README: all listed values are machine-learned estimates of what the stated method would give and should not be cited as calculations or measurements. Some random noise has been added.

This section concerns the Cu interstitial at the boundary between Si(110) and a film of Yb (remark: an idealized interface), whose best-site segregation energy (interface minus semiconductor interior) in ML-predicted r2SCAN is -2.32 eV.
Note on the Rh(001)-on-delafossite-type PdCoO2(01-12) interface carrying 8.1e14 Si atoms per square centimetre (remark: not checked against measurements): relaxed work of separation (impurity left on the energetically preferred surface) with ML-predicted r2SCAN is 2.3 J/m².
Within the ML-predicted r2SCAN approximation, the work of adhesion (energy per area to part the interface into relaxed surfaces, leaving the impurity where the energy is lower) for Os(0001) deposited over H at a coverage of 2/3 ML on Co2Si-type Ni2Si(210) (remark: not checked against measurements) takes the value about 2.3 J/m².
For a single O interstitial paired with interstitial Zr at nearest-neighbour distance in GeO2 (P3121), we find the ML-predicted HSE06 neutral binding energy (referenced to the two isolated neutral defects, positive if pairing is favoured) to be 4.18 eV.
Evaluating the interface segregation energy (referenced to the dopant inside the semiconductor, negative if the best interface site attracts it) for the amorphous Hf2La2O7/Si(001) interface with B occupying one Si site (remark: an idealized interface; a learned potential made the glass) with ML-predicted r2SCAN gives -0.1 eV.
For Be on the Si sublattice at the interface of Si(110) with an overlayer of NbGe2 (remark: an idealized interface), the solute segregation energy (energy with the dopant at its preferred interface site less that with it in the semiconductor) at the ML-predicted r2SCAN level of theory is -1.76 eV.
Method: ML-predicted r2SCAN; property: segregation energy (minimum dopant energy over interface sites minus its energy within the semiconductor); structure: the amorphous Ga0.9Al0.1O1.5/Si(001) heterointerface hosting an interstitial Co atom (remark: an idealized interface; a learned potential made the glass); value: -0.3 eV.
Modelling Ga substituting for Si at the interface that Si3Ge(001) forms with amorphous Y2Zr2O7 (remark: an idealized interface; a learned potential made the glass) with ML-predicted r2SCAN, one finds that the segregation energy (energy change on moving the dopant from inside the semiconductor to its most stable interface site) is -0.2 eV.
For the In(101)-on-Al-ended 211 MAX-type Ti2AlN(0001) interface carrying B at an areal density of 2.9 nm^-2 (remark: not checked against measurements), the relaxed separation energy per unit area expected from ML-predicted r2SCAN is about 1.1 J/m².
